Machine-learning estimates, not calculations

Formula	Method	Remark	Work of separation [J/m²]
Cmcm YSi(001) on Pnma Sr3GeO(010)	ML-estimated r2SCAN+rVV10	this method failed a lab check: work of separation	1.15
bcc Ta(100) grown on cubic KHgF3(100)	ML-estimated r2SCAN+rVV10	this method failed a lab check: work of separation	4.57
I-42d SiO2(101) on I-42d CuGaS2(101)	ML-estimated r2SCAN+rVV10	-	1.73
B27-TiB(001) grown on defect chalcopyrite ZnIn2Te4(100)	ML-estimated r2SCAN+rVV10	this method failed a lab check: work of separation	1.76
hexagonal Re(10-10) grown on fcc Cu(110)	ML-estimated r2SCAN+rVV10	-	3.74
cubic SrPd2(110) grown on tetragonal Si3Ge(110) [diamond structure (100)]	ML-estimated r2SCAN+rVV10	this method failed a lab check: work of separation	2.85
cubic Na2S(111) grown on α-Mg3Sb2(0001)	ML-estimated r2SCAN+rVV10	-	0.92
Pnma Nb2C(201) on Pm-3m NdZn(110)	ML-estimated r2SCAN+rVV10	-	3.02
cubic Ge(100) grown on orthorhombic SiSe2(010)	ML-estimated r2SCAN+rVV10	-	0.3
Cd(0001) on Si3N4(10−10) (β-silicon nitride structure)	ML-estimated r2SCAN+rVV10	this method failed its lab check	0.77
cubic LaPt2(100) grown on tetragonal Cr5B3(101)	ML-estimated r2SCAN+rVV10	-	3.64
TiSi2(021) (Cmcm) grown on cubic LaH2(111)	ML-estimated r2SCAN+rVV10	-	2.1
cubic FeRh(100) grown on hexagonal CrSb(0001)	ML-estimated r2SCAN+rVV10	-	3.62
cubic Li3Sb(110) grown on cubic Li2AgSb(110)	ML-estimated r2SCAN+rVV10	-	1.34
δ-Ni2Si(100) grown on cubic MgS(100)	ML-estimated r2SCAN+rVV10	this method failed a lab check: work of separation	1.48
cubic CoSi(110) grown on tetragonal Zr5Te4(100)	ML-estimated r2SCAN+rVV10	-	1.45
body-centered tetragonal In(101) grown on B2 HoMg(100)	ML-estimated r2SCAN+rVV10	-	2.23
hexagonal LaCu2(0001) grown on rhombohedral RbSmS2(10-11)	ML-estimated r2SCAN+rVV10	this method failed a lab check: work of separation	1.32
Pm-3m MgAu(110) on Fm-3m Au(111)	ML-estimated r2SCAN+rVV10	-	2.2
cubic ZrOS(110) grown on tetragonal AlGaAs2(112) [zincblende (110)]	ML-estimated r2SCAN+rVV10	-	1.42
tetragonal MoO2(100) grown on L12 Ni3Si(110)	ML-estimated r2SCAN+rVV10	-	2.19
cubic HfW2(111) grown on tetragonal TiH2(101)	ML-estimated r2SCAN+rVV10	-	4.45
orthorhombic BaAg2(121) grown on hexagonal NiSb(10-11)	ML-estimated r2SCAN+rVV10	-	1.69
C2/m NbSb2(20-1) on Fm-3m InTe(110)	ML-estimated r2SCAN+rVV10	-	0.81